Machine-learning estimates, not calculations

## hexagonal Co(0001)/hexagonal Hf(0001) interface
estimated r2SCAN+rVV10 results
W_sep: 4.68 J/m2

## orthorhombic BaBr2(100)/cubic RbI(100) interface
estimated r2SCAN+rVV10 results
W_sep: 0.32 J/m2

## trigonal SrZn2P2(0001)/trigonal CaI2(0001) interface
estimated r2SCAN+rVV10 results
W_sep: 0.23 J/m2

## Sr(111) deposited on Pd2Si(11−21)
estimated r2SCAN+rVV10 results
remark: this method has passed no lab check, and failed one on pairs that react
W_sep: 2.12 J/m2

## tetragonal CaHCl(001)/orthorhombic PdSe2(001) interface
estimated r2SCAN+rVV10 results
W_sep: 0.22 J/m2

## hexagonal NbB2(0001)/cubic TaN(100) interface
estimated r2SCAN+rVV10 results
W_sep: 3.64 J/m2

## cementite-type Cr3C(001)/rock-salt NdS(100) interface
estimated r2SCAN+rVV10 results
W_sep: 2.55 J/m2

## R-3c ScBO3(10-11) on R-3c Ga2O3(01-12)
estimated r2SCAN+rVV10 results
W_sep: 1.32 J/m2

## P63/mmc Sr(10-11) on R-3m RbTmO2(10-11)
estimated r2SCAN+rVV10 results
remark: this method failed a lab check: work of separation
W_sep: 0.89 J/m2

## tetragonal YSi2(103)/cubic Si(100) interface
estimated r2SCAN+rVV10 results
remark: this method failed a lab check: work of separation
W_sep: 1.81 J/m2

## monoclinic CuNbO3(110)/hexagonal WSe2(0001) interface
estimated r2SCAN+rVV10 results
W_sep: 0.35 J/m2

## orthorhombic TiGe2(010)/B2 HoRh(110) interface
estimated r2SCAN+rVV10 results
W_sep: 2.62 J/m2

## tetragonal Ta5Ge3(110)/cubic Ta3Al2C(110) interface
estimated r2SCAN+rVV10 results
W_sep: 4.64 J/m2

## hexagonal Co(0001)/tetragonal Ba2ZnN2(001) interface
estimated r2SCAN+rVV10 results
remark: this method failed a lab check: work of separation
W_sep: 1 J/m2

## Cu(001) deposited on RuO2(110)
estimated r2SCAN+rVV10 results
remark: this method has passed no lab check, and failed one on pairs that react
W_sep: 2.05 J/m2

## Pmmn Ag3Sn(001) on P-3m1 Sm2O2Se(01-11)
estimated r2SCAN+rVV10 results
remark: this method failed a lab check: work of separation
W_sep: 0.66 J/m2

## fcc Rh(111)/ε-Cu15Si4(100) interface
estimated r2SCAN+rVV10 results
W_sep: 3.93 J/m2

## Na(110) deposited on WB(110)
estimated r2SCAN+rVV10 results
remark: this method has passed no lab check, and failed one on pairs that react
W_sep: 1.49 J/m2

## tetragonal CuAu(101)/hexagonal BeO(11-20) interface
estimated r2SCAN+rVV10 results
remark: this method failed a lab check: work of separation
W_sep: 0.69 J/m2

## tetragonal MoO2(001)/tetragonal MnF2(100) interface
estimated r2SCAN+rVV10 results
remark: this method failed a lab check: work of separation
W_sep: 1.38 J/m2

## orthorhombic Ca3SiO(100)/trigonal Er2O2Se(0001) interface
estimated r2SCAN+rVV10 results
W_sep: 0.93 J/m2

## Pt(001) on BaO(110) (rock salt structure)
estimated r2SCAN+rVV10 results
remark: this method failed a lab check: a work of adhesion's change between two substrates
W_sep: 1.62 J/m2

## Pm-3m FeRh(100) on F-43m CdTe(100)
estimated r2SCAN+rVV10 results
remark: this method failed a lab check: work of separation
W_sep: 1.95 J/m2

## Fm-3m HoAs(100) on P41212 SiO2(100)
estimated r2SCAN+rVV10 results
remark: this method failed a lab check: work of separation
W_sep: 2.02 J/m2